Approximate values: calculated results with some random noise added.

For Al on Zr's site next to Ga on Zr's site in monoclinic ZrO2 (P21/c), the binding energy (positive if they attract) (Al_Zr(0) + Ga_Zr(0) → Al_Zr–Ga_Zr(0)) expected from approximate r2SCAN is 1.32 eV.
Result for the complex formed by Si substituting for Al and an Al monovacancy in theta-Al2O3 (remark: the host may rearrange around Si_Al–v_Al(-1)), approximate r2SCAN level, transition level above valence band (-1/-2): 0.91 eV.
Evaluating the binding energy (positive if they attract) (Be_Al(-1) + Zr_Al(+1) → Be_Al–Zr_Al(0)) for Be on Al's site next to Zr on Al's site in wurtzite AlN (P63mc) with approximate PBE0 gives about 1.08 eV.
As for Hf hopping between interstitial positions in β-Ga2O3 (net charge +4) (remark: In r2SCAN a form with the displaced host atom further from the guest, or the host further rearranged, lies up to 0.4 eV below the lowest compact form), the migration barrier (along [0 0 1]) with approximate r2SCAN comes out at 0.78 eV.
The approximate r2SCAN upper bound on the migration barrier (in all three dimensions) for V_N-mediated F_N diffusion in GaN (gallium nitride) (triply positive) (remark: The guest and the vacancy have formal charges of one sign, so they may repel, and be kept together only by the definition) is about 4.2 eV.
Approximate r2SCAN segregation energy (from the interior of In0.25Ga0.75N) for O in place of N at the interface of In0.25Ga0.75N on GaN(0001) (2.85×10¹⁴ per cm²): 0.03 eV.
The approximate r²SCAN+rVV10 with HSE06 band edges functional places the electron barrier from the lower sheet into the upper for phosphorene on antimonene at about -0.3 eV.
If approximate HSE06 is used for interstitial H next to interstitial N in wurtzite GaN (P63mc), the resulting binding energy (positive if they attract) (Fermi level at the valence band's top) is about -0.47 eV.
For reference, the approximate HSE06 binding energy (positive if they attract) (between neutral defects) for B on Ga's site next to F on N's site in wurtzite GaN (P63mc) is about 1.1 eV.
The approximate PBE0 functional places the metastable transition level above valence band (+1/0) for the complex formed by C substituting for O and Ca substituting for Zr in m-ZrO2 (remark: the host may rearrange around C_O–Ca_Zr(+1)) at about 3.3 eV.
With approximate r²SCAN+rVV10, the work of separation for orthorhombic BaPdS2(010) with a TiO2(101) [P42/mnm] overlayer is 0.57 J/m².
For an amorphous Co0.50Si0.50 contact on Si (sample 1) with P in place of the Si atom at site 2 in the film (adjacent to 4 Co and 2 Si), the shift of the electron barrier at the approximate HSE06 with spin–orbit coupling level of theory is 0.00 eV.
Evaluating the top of the highest hop in which the guest moves for Cr migration by the vacancy mechanism in ZrN (Fm-3m, rock-salt, on Zr's site, paired with a vacancy of Zr) (remark: The lowest form has the vacancy as far from the guest as the definition allows, so they may repel, and be kept together only by the definition) with approximate r2SCAN gives 1.80 eV.
For a BiOCl/ScOBr heterobilayer (remark: this method failed a lab check: barrier for holes), approximate r²SCAN+rVV10 with HSE06 band edges gives the hole barrier from the lower sheet into the upper as about 0.00 eV.
